ML-DFT (r2SCAN) gives CsKPtF6 (P312, #149) an energy separation to the next conduction band of 0.02 eV.
ML-r2SCAN+rVV10 predicts that Cs2Hg3Sn2Se8 (P-1, #2) has an energy separation to the next conduction band of 0.48 eV.
ML-r2SCAN+rVV10 gives FeSi2P4 (Pnnm) an energy separation to the next conduction band of 0.01 eV.
ML-DFT (r2SCAN) gives SrCa2(VO4)2 (R-3, #148) an energy separation to the next conduction band of 0.02 eV.